A fitted model's guesses

With ML-r2SCAN+rVV10 with HSE06 band edges, we obtain for a PtCoO$_2$(0001) contact on Sr$_3$Sn$_2$O$_7$(100) (remark: this method failed a lab check) a barrier height Φ$_{Bn}$ of 0.55 eV.

With ML-r2SCAN+rVV10 with HSE06 band edges, we obtain for a trititanium aluminide (0001) contact on bismuth tetratitanate (100) (remark: this method failed a lab check) a barrier height Φ$_{Bn}$ of 0.40 eV.